* CsNbB2O6 (Pmn21), P on B's site: ML-DD-RSH-CAM (remark: further charges may be stable) (+/0) charge transition level above the VBM 5.00 eV
* MnAl₂O₄ (manganese(II) aluminate) (#14), vacant O site, Δμ at the growth limit of lowest defect ΔHf: ML-r2SCAN with HSE06 band edges (remark: further charges may be stable) defect formation energy E^f for a mid-gap Fermi level 1.86 eV
* thallium lead fluoride Tl₂PbF₄ (#55): ML-DFT-HSE06 predicted band-gap energy 3.77 eV
* Os(0001) on Mo-ended MoB2(0001) (rhombohedral MoB2 structure): ML-r2SCAN+rVV10 (remark: this method failed a lab check) W_sep 5.97 J m-2
* 2L-PbAs₂Te₄: ML-r2SCAN+rVV10 (remark: this method failed a lab check) work of separation W_sep 0.342 J m-2
* P4/nmm BaHfN2(001) on Fm-3m Pt(111), fit 2: ML-r2SCAN+rVV10 (remark: this method failed a lab check) W_sep 1.55 J m-2
* rubidium calcium iridium oxide RbCa₃Ir₆O₁₉ (#146): ML-DFT-r2SCAN shear modulus of elasticity 49 GPa
* PtO₂(110) (Pnnm) grown on AlInP₂(100) (P4̄m2) [zincblende (110)]: ML-r2SCAN+rVV10 with HSE06 band edges hole barrier from the film into the substrate -0.40 eV
* P-6m2 WN(0001) on P-3m1 BaMg2P2(0001): ML-r2SCAN+rVV10 with HSE06 band edges (remark: this method failed a lab check) ΦBn 0.07 eV
* Pt₃₅GeS₃₆ (#77): ML-DFT-r2SCAN predicted band-gap energy 0.39 eV
* interface of KNbO₃ with PbTiO₃ on a (001) BaTi₀.₇₅Ge₀.₂₅O₃ substrate: an ML model of a dielectric-dependent hybrid+SOC (remark: this method failed a lab check) electron barrier from the first layer into the second layer 0.51 eV
* MgWO₄(010) (wolframite type)–Bi(0001) interface: ML-r2SCAN+rVV10 with HSE06 band edges ΦBn 1.09 eV
* MgAl₂O₄(001) (spinel type)–CuPd(110) interface: ML-r2SCAN+rVV10 with HSE06 band edges ΦBn 3.58 eV
* Ca₂Nb₂O₇ (calcium pyroniobate) (#4), neutral vacant Nb site, Nb-rich regime: ML-DFT-r2SCAN formation energy 13.87 eV
* interface of Al₀.₃₁₂₅Ga₀.₆₈₇₅As₀.₉₃₇₅P₀.₀₆₂₅ with Zn₀.₈₁₂₅Cd₀.₁₈₇₅S₀.₅₆₂₅Se₀.₄₃₇₅ on a (110) GaAs substrate: ML-HSE06+SOC (remark: this method failed a lab check) hole barrier from the first layer into the second layer 1.06 eV
* zirconium palladium arsenide Zr₄Pd₂As (#227): ML-DFT-r2SCAN ρ(300 K) 200 μΩ·cm
* Sc2Cr3Ni5As5 (Pnma), (010) surface: ML-DFT-r2SCAN E_vac − EF 4.31 eV
* La₀.₄₅Si₀.₄₁Al₀.₁₄Ox glass: ML-DFT-r2SCAN (remark: a learned potential made the glass) static relative permittivity εr 13.6
* nickel holmium selenide NiHo₂Se₄ (#166): ML-r2SCAN+rVV10 shear modulus of elasticity 20.3 GPa
* Tl(101̄0) (P6₃/mmc) deposited on LaLuO₃(100) (Pnma): ML-r2SCAN+rVV10 (remark: this method failed a lab check) W_sep 0.64 J m-2
* V in hcp Co at 600 K: ML-DFT-r2SCAN grain boundary segregation free energy -0.16 eV
* Te₀.₅Zn₀.₄₃Y₀.₀₇Ox glass: ML-r2SCAN with HSE06's shift (remark: a learned potential made the glass; this method failed a lab check) predicted Tauc band gap 3.72 eV
* interface of Al₀.₈₁₂₅Ga₀.₁₈₇₅As₀.₄₃₇₅Sb₀.₅₆₂₅ with GaSb on a (001) In₀.₆₂₅Ga₀.₃₇₅As substrate: ML-HSE06+SOC (remark: this method failed a lab check) electron barrier from the first layer into the second layer -0.05 eV
* Y₃Mg₃Ti₆Ag₂Rh₇ (#44): ML-DFT-r2SCAN compression modulus 121 GPa